Predictions of a model fitted to DFT for real and hypothetical materials (not simulated directly).

Sc0.9Al0.1O1.5/single-layer WS2 gate stack by ML-r²SCAN with hybrid band edges (remark: a learned potential made the glass; this method failed a lab check) -> conduction band step from the semiconductor to the insulator 2.38 eV
amorphous Sc2Ti2O7 on monolayer WS2 by ML-r²SCAN with hybrid band edges (remark: a learned potential made the glass; this method failed a lab check) -> conduction band step from the semiconductor to the insulator 0.85 eV
In2O3/SiGe gate stack by ML-r²SCAN with hybrid band edges (remark: a learned potential made the glass; this method failed a lab check) -> conduction band step from the semiconductor to the insulator -1.35 eV
amorphous Hf0.6B0.4O1.31N0.33 on GaN by ML-r²SCAN with hybrid band edges (remark: a learned potential made the glass; this method failed a lab check) -> conduction band step from the semiconductor to the insulator 2.07 eV
Hf0.9Nb0.1O2.05/Si gate stack by ML-r²SCAN with hybrid band edges (remark: a learned potential made the glass; this method failed a lab check) -> conduction band step from the semiconductor to the insulator 1.10 eV
Si0.8Ga0.2O1.9/single-layer MoSe2 gate stack by ML-r²SCAN with hybrid band edges (remark: a learned potential made the glass; this method failed a lab check) -> conduction band step from the semiconductor to the insulator 1.71 eV
GexHf1−xO2 (x = 0.7)/4H-SiC gate stack by ML-r²SCAN with hybrid band edges (remark: a learned potential made the glass; this method failed a lab check) -> conduction band step from the semiconductor to the insulator 0.35 eV
amorphous SiO2 on Ga2AsSb by ML-r²SCAN with hybrid band edges (remark: a learned potential made the glass; this method failed a lab check) -> conduction band step from the semiconductor to the insulator 4.08 eV
Zr0.8Er0.2O1.9/GaN gate stack by ML-r²SCAN with hybrid band edges (remark: a learned potential made the glass; this method failed a lab check; 4f levels left out) -> conduction band step from the semiconductor to the insulator 1.37 eV
Nb2Zr2O9/Ga2AsSb gate stack by ML-r²SCAN with hybrid band edges (remark: a learned potential made the glass; this method failed a lab check) -> conduction band step from the semiconductor to the insulator 1.31 eV
amorphous Nb0.6Sc0.4O2.1 on 4H-SiC by ML-r²SCAN with hybrid band edges (remark: a learned potential made the glass; this method failed a lab check) -> conduction band step from the semiconductor to the insulator -0.13 eV
amorphous Sc0.8Sn0.2O1.4 on GaN by ML-r²SCAN with hybrid band edges (remark: a learned potential made the glass; this method failed a lab check) -> conduction band step from the semiconductor to the insulator 0.87 eV